A fitted model's guesses.

formula & space group & theory & reflectance at 633 nm [%] \\
\hline
Y8BiAs3S4 & R-3m & ML-r2SCAN+rVV10 & 18 \\
Ba-Pd-Be compound BaPd₂Be₂ & P6₃/mmc, hexagonal & ML-r²SCAN & 55 \\